Output of a DFT surrogate for possibly hypothetical materials (not calculations)

melt-quenched amorphous Ge-S-In-Se (25 at.% S, 22 at.% In and 14 at.% Se, balance Ge) / ML-r2SCAN+rVV10 (remark: a learned potential made the glass) / modulus of elasticity: 45 GPa
melt-quenched amorphous Hf32.5Sr8.6O29.4N29.4 / ML-r2SCAN+rVV10 (remark: a learned potential made the glass) / modulus of elasticity: 124 GPa
amorphous Sb33Sc36P10S21 / ML-r2SCAN+rVV10 (remark: a learned potential made the glass) / modulus of elasticity: 54 GPa
melt-quenched amorphous aluminum hafnium niobium oxide (Al0.46Hf0.38Nb0.16O1.85) / ML-r2SCAN+rVV10 (remark: a learned potential made the glass) / modulus of elasticity: 141 GPa
melt-quenched amorphous IGTO (Sn:In:Ga = 50:26:24) / ML-r2SCAN+rVV10 (remark: a learned potential made the glass) / modulus of elasticity: 123 GPa
melt-quenched amorphous Si0.648B0.197N0.155:H (29 at.% H, 2.027 g/cc) / ML-r2SCAN+rVV10 (remark: a learned potential made the glass) / modulus of elasticity: 84 GPa
melt-quenched amorphous Si30Al4.1La3O47.9N15.1 / ML-r2SCAN+rVV10 (remark: a learned potential made the glass) / modulus of elasticity: 106 GPa
amorphous C46H24N16Si14 at 2.322 g/cm³ / ML-r2SCAN+rVV10 (remark: a learned potential made the glass) / modulus of elasticity: 173 GPa
melt-quenched amorphous zinc tungsten silicon oxide (Zn0.75W0.18Si0.07O1.43) / ML-r2SCAN+rVV10 (remark: a learned potential made the glass) / modulus of elasticity: 72 GPa
amorphous Nb84Ni16 oxynitride with 50% N / ML-r2SCAN+rVV10 (remark: a learned potential made the glass) / modulus of elasticity: 124 GPa
amorphous Hf71La23Al6 oxynitride with 59% N / ML-r2SCAN+rVV10 (remark: a learned potential made the glass) / modulus of elasticity: 132 GPa
melt-quenched amorphous S-Sr-As (14 at.% Sr and 6 at.% As, balance S) / ML-r2SCAN+rVV10 (remark: a learned potential made the glass) / modulus of elasticity: 16 GPa